Estimates, from a fitted model

Columns: ML-estimated energy of formation [eV/atom]; ML-estimated bulk modulus K [GPa]; ML-estimated volume per atom [Å³]; ML-estimated polycrystalline shear modulus [GPa]
Sn0.65Ge0.35: 0.01 55 30 28.3
Be2Zr: -0.28 120 13.3 88
Zr0.98Ti0.02Co1.88Sn: -0.48 156 15.2 75
Cu2O12S3Sr: -1.7 52 12.3 29.7
BaScSiO4F: -3.7 100 13.5 53
AlBaCdF7: -3.5 59 13.5 30.1
CdCl5Tl3: -1.2 19.9 29 9.0
zirconium trihydride (No. 194): -0.39 112 7.4 58
AlBi2F5O2: -2.6 72 13.1 39.4
Cl6Cs2KY (No. 225): -2.5 17.8 34 9.4
strontium monocarbide: -0.17 34.0 25 16.0
cesium hexafluorotantalate: -3.4 12.6 18.0 6.9
Li1.98Mg0.02O2: -1.7 66 8.4 48.4
CoKO8S2 (No. 12): -1.7 38.0 13.1 26.6
OsPd3: 0.09 232 14.4 92
LaAl0.3Ni4.7: -0.29 137 14.5 59
Br6H8MgS4Si: -0.67 10.6 21 5.2
cadmium selenate: -1.1 63 13.4 27.4
KP3: -0.31 14.5 27 9.0
Rb3Li(MoO4)2: -2.2 26.0 18.5 12.3
BaF4H2: -2.8 34.3 12.5 14.4
CsF4Sc (No. 12): -3.9 40.6 17.7 21.3
F6Tl2Zr: -3.0 24.5 17.3 10.7
Cs2H4Pd: -0.34 11.3 24 5.1